Learned estimates of DFT results for real and hypothetical materials (not simulated directly)

Ca2Ti3O8 in P63mc by ML-r2SCAN -> electronic part of the relative permittivity at the r²SCAN level 4.5
melt-quenched amorphous GaTaOx (Ga:Ta = 67:33) by ML-r2SCAN (remark: a learned potential made the glass) -> formation energy E_f -2.5 eV per atom